ML estimates.

Crystal  Space group  Method  Remark  Result
rhombohedral Y8Cr7N6  R-3m  ML-r2SCAN meta-GGA  -  Drude plasma energy ħΩ_p 1.57 eV
interface of In0.1875Ga0.8125As0.625P0.375 with ZnSe0.6875Te0.3125, pseudomorphic on GaAs(001)  -  ML-HSE06 with spin–orbit coupling  this method failed a lab check  VBO (In0.1875Ga0.8125As0.625P0.375 − ZnSe0.6875Te0.3125) 0.20 eV